Within an ML model of the study of adsorption in HSE06 (starting from r2SCAN's structures), MoBi4Cu5O12(001) surface (No. 2) is found to have a N adsorption energy (HSE06) of 2.14 eV.